Machine-learning estimates, not calculations

Calculations on diffusion of interstitial copper in bulk 2H-WS2 [P6_3/mmc] (neutral charge state) with ML-predicted r2SCAN yield a migration barrier of 0.61 eV. Calculations on diffusion of interstitial lanthanum in zincblende GaP [F-43m] (3+ charge state) with surrogate HSE06 yield a migration barrier of 1.89 eV.